Surrogate-model predictions

4H-SiC, Ag(C)-Ga(Si) pair
functional: ML-HSE06
Eb (> 0 is attractive) for neutral pair from neutral constituents: 1.86 eV

m-HfO2, Al(Hf)-P(Hf) pair
functional: ML-estimated HSE06
Eb (> 0 is attractive) for Al(Hf)^{0} + P(Hf)^{+} -> (Al(Hf)–P(Hf))^{+}: 0.7 eV

wurtzite GaN (space group P63mc), As on N's site next to Y on Ga's site
functional: ML-HSE06
Eb (> 0 is attractive) for As(N)^{+} + Y(Ga)^{0} + 3 h⁺ -> (As(N)–Y(Ga))^{4+}: 0.01 eV

alpha-Al2O3, S(O)-V(Al) pair
functional: ML-predicted HSE06
Eb (> 0 is attractive) for S(O)^{2+} + V(Al)^{-} -> (S(O)–V(Al))^{+}: 5.64 eV

monoclinic Ga2O3, Be(i)-Ga(i) pair
functional: ML-HSE06
Eb (> 0 is attractive) for Be(i)^{2+} + Ga(i)^{3+} -> (Be(i)–Ga(i))^{5+}: -1.47 eV

alpha-quartz SiO2, Sr(Si)-H(i) pair
functional: estimated HSE06
Eb (> 0 is attractive) for Sr(Si)^{-} + H(i)^{+} -> (Sr(Si)–H(i))^{0}: 2.88 eV

monoclinic ZrO2 (space group P2_1/c, no. 14), Al(Zr)-In(Zr) pair
functional: ML-HSE06
Eb (> 0 is attractive) for Al(Zr)^{-} + In(Zr)^{-} -> (Al(Zr)–In(Zr))^{2-}: 0.02 eV

anatase (TiO2), Cl(O)-V(Ti) pair
functional: ML-HSE06
Eb (> 0 is attractive) for n-type limit, EF = Ec: 1.45 eV